Rh3W [R-3m] | ML-DFT (r2SCAN) | B/G ratio 1.99
Mn6TaO12 [R-3] | ML-r²SCAN+U | B/G ratio 2.63
N8H4I6 [C2/c] | ML-r²SCAN+rVV10 | B/G ratio 1.99
Ba6Y2Al4O15 [P3m1] | ML-DFT (r2SCAN) | B/G ratio 1.87
Sc4Cu6MnS10 [P-1] | ML-DFT (r2SCAN) | B/G ratio 2.07
Ga11S16 [P-4m2] | ML-DFT (r2SCAN) | B/G ratio 1.83
Y4Bi2GeS [P2/m] | ML-r²SCAN+rVV10 | B/G ratio 1.58
In6HfZr2 [C2/m] | ML-DFT (r2SCAN) | B/G ratio 1.92
Ra5Mo2O10 [Cc] | ML-r²SCAN+U | B/G ratio 2.46
Ca3Ga3SbSi2O14 [P321] | ML-DFT (r2SCAN) | B/G ratio 2.93
Mo2N3 [Cm] | ML-DFT (r2SCAN) | B/G ratio 1.55
Cs3FeF6 [Fm-3m] | ML-r²SCAN+U | B/G ratio 2.91